Estimated by a model fitted to DFT

[ML-predicted r2SCAN+rVV10] hexagonal SrP(10-10)/cubic BaZrO3(110) interface: ideal work of separation (W_sep) = 1.14 J/m2
[ML-predicted r2SCAN+rVV10] Fd-3m YIr2(110) on Fm-3m Rh(110): ideal work of separation (W_sep) = 5.25 J/m2
[ML-predicted r2SCAN+rVV10] tetragonal Ba3In2O6(001)/zinc-blende AlSb(100) interface: ideal work of separation (W_sep) = 1.6 J/m2
[ML-predicted r2SCAN+rVV10] Fe(110)/LiAlO2(100) interface (remark: this method failed a lab check: a work of adhesion's change between two substrates): separation work = 0.94 J/m2
[ML-predicted r2SCAN+rVV10] P4/mmm BaNb4O6(001) on P-3m1 CaZn2As2(0001) (remark: this method failed a lab check: work of separation): ideal work of separation (W_sep) = 0.79 J/m2
[ML-predicted r2SCAN+rVV10] Pt(001)/LiGaO2(010) interface (remark: this method failed a lab check: a work of adhesion's change between two substrates): separation work = 1.69 J/m2
[ML-predicted r2SCAN+rVV10] cubic Rb2O(111)/tetragonal NdOBr(001) interface: ideal work of separation (W_sep) = 0.25 J/m2
[ML-predicted r2SCAN+rVV10] tetragonal Zr2Ni(110)/cubic YbHg(111) interface: ideal work of separation (W_sep) = 2.94 J/m2
[ML-predicted r2SCAN+rVV10] P63/mmc Ti2GaC(10-10) on P4/mmm FePd(101): ideal work of separation (W_sep) = 2.41 J/m2
[ML-predicted r2SCAN+rVV10] α2-Ti3Al(0001)/tetragonal MoO2(101) interface: ideal work of separation (W_sep) = 4.38 J/m2
[ML-predicted r2SCAN+rVV10] Al3Sc(111)/SrMoO3(110) interface (remark: this method has passed no lab check, and failed one on pairs that react): separation work = 1.92 J/m2
[ML-predicted r2SCAN+rVV10] I4/mmm ZrH2(101) on Im-3 IrAs3(100) (remark: this method failed a lab check: work of separation): ideal work of separation (W_sep) = 1.77 J/m2
[ML-predicted r2SCAN+rVV10] tetragonal CuAl2(101)/hexagonal Pt2B(0001) interface: ideal work of separation (W_sep) = 3.8 J/m2
[ML-predicted r2SCAN+rVV10] Imm2 Cu2GeTe3(010) on Pna21 ZnCl2(010) (remark: this method failed a lab check: work of separation): ideal work of separation (W_sep) = 0.31 J/m2
[ML-predicted r2SCAN+rVV10] cubic NiAl(110)/monoclinic NbTe2(20-1) interface: ideal work of separation (W_sep) = 0.96 J/m2
[ML-predicted r2SCAN+rVV10] Re(0001)/C-terminated Ti3AlC(111) interface (remark: this method has passed no lab check, and failed one on pairs that react): separation work = 5.55 J/m2